Estimates from a network trained on simulations for possibly hypothetical materials:

Al7Ta4Zr2 (R-3m) was studied in ML-r2SCAN, where its bare plasma frequency ω_pl equals 3.05 eV.

Y2PdTe (Cmcm) was studied in ML-r2SCAN, where its bare plasma frequency ω_pl equals 2.83 eV.